Estimated by a model fitted to DFT

1. RuAl (100) with a FePt (101) overlayer: estimated r²SCAN+rVV10 separation work 4.13 J m⁻²
2. Ir$_3$Si (001) with a ZrC (100) overlayer: estimated r²SCAN+rVV10 separation work 3.63 J m⁻²
3. P63/m Nb3Te4(10-10) on Pnma YAlO3(001): estimated r²SCAN+rVV10 (remark: this method failed a lab check: work of separation) separation work 1.08 J m⁻²
4. MoSe$_2$ (0001) with an YSe (100) overlayer: estimated r²SCAN+rVV10 (remark: this method failed a lab check: work of separation) separation work 0.64 J m⁻²
5. LiC (011) with a LaPb$_3$ (100) overlayer: estimated r²SCAN+rVV10 (remark: this method failed a lab check: work of separation) separation work 0.79 J m⁻²
6. Cu$_3$VS$_4$ (110) with an Y$_2$O$_3$ (110) overlayer: estimated r²SCAN+rVV10 separation work 1.06 J m⁻²
7. Ga$_3$PO$_7$ (11$\bar{2}$0) with a CoAl (110) overlayer: estimated r²SCAN+rVV10 (remark: this method failed a lab check: work of separation) separation work 2.47 J m⁻²
8. FeS$_2$ (100) with a NbAu$_2$ (11$\bar{2}$0) overlayer: estimated r²SCAN+rVV10 (remark: this method failed a lab check: work of separation) separation work 1.99 J m⁻²
9. NaTlO$_2$ (10$\bar{1}$4) with a V$_3$S (110) overlayer: estimated r²SCAN+rVV10 (remark: this method failed a lab check: work of separation) separation work 3.07 J m⁻²
10. CaBr$_2$ (100) with a LaOS (110) overlayer: estimated r²SCAN+rVV10 separation work 0.56 J m⁻²
11. Sr$_2$SnS$_4$ (100) with a PaAs (100) overlayer: estimated r²SCAN+rVV10 (remark: this method failed a lab check: work of separation) separation work 1.01 J m⁻²
12. LaOS (201) with a HgIn (01$\bar{1}$2) overlayer: estimated r²SCAN+rVV10 (remark: this method failed a lab check: work of separation) separation work 0.68 J m⁻²